| Compound | Space group | Method | Estimated band gap E_g [eV] |
|---|---|---|---|
| Cr7N | P4/mmm | ML-DFT-r2SCAN | 0.0 |